Machine-learning estimates, not calculations

When an As–Ga defect pair (As_Al–Ga_Al) in alpha-Al2O3 is calculated with ML-HSE06, the binding energy of the complex for neutral defects (> 0 is attractive) is -0.01 eV.
We ran ML-predicted r2SCAN on diffusion of O-site I via O vacancies in GeO2 (P42/mnm) (rutile, q=+3) and found that its migration barrier is 2.82 eV.
When N on O's site next to interstitial Cr in rutile TiO2 (P42/mnm) is calculated with ML-HSE06 (remark: shallow levels aren't counted), the acceptor level (−/0) above Ev is 3.17 eV.
We ran surrogate HSE06 on a Li–C defect pair (Li_Si–C_i) in Si and found that its binding energy of the complex for Li_Si⁰ + C_i⁰ -> (Li_Si-C_i)⁰ (> 0 is attractive) is 2.32 eV.
We ran ML-HSE06 on an In–Mg defect pair (In_C–Mg_Si) in 4H-SiC (P63mc) (remark: shallow levels aren't counted) and found that its double acceptor level (2−/−) above Ev is 2.34 eV.
We ran ML-HSE06 on an In–Nb defect pair (In_Hf–Nb_Hf) in m-HfO2 (remark: shallow levels aren't counted) and found that its double acceptor level (2−/−) above Ev is 4.74 eV.
When a Sb–Si defect pair (Sb_B–Si_B) in hexagonal BN is calculated with ML-HSE06, the binding energy of the complex for Sb_B⁺ + Si_B⁺ -> (Sb_B-Si_B)²⁺ (> 0 is attractive) is -0.56 eV.
When a Si–Li defect pair (Si_Zr–Li_i) in monoclinic ZrO2 is calculated with ML-predicted HSE06 (remark: shallow levels aren't counted), the transition level (−/+) above Ev is 4.55 eV.
We ran estimated HSE06 on a B–Li defect pair (B_Zr–Li_i) in HfZrO4 (Pc) (an ordered alloy) and found that its binding energy of the complex for B_Zr⁻ + Li_i⁻ -> (B_Zr-Li_i)²⁻ (> 0 is attractive) is 1.73 eV.
When a Li–N defect pair (Li_i–N_i) in GaN is calculated with estimated HSE06, the binding energy of the complex for neutral defects (> 0 is attractive) is 2 eV.
When a H–O defect pair (H_i–O_i) in ZnTe is calculated with surrogate HSE06, the binding energy of the complex for Fermi level in the middle of the gap (> 0 is attractive) is 0.42 eV.
When an Ag–Hf defect pair (Ag_Si–Hf_Si) in α-quartz SiO2 (P3221) is calculated with ML-estimated HSE06, the binding energy of the complex for Ag_Si⁺ + Hf_Si⁰ -> (Ag_Si-Hf_Si)⁺ (> 0 is attractive) is 0.71 eV.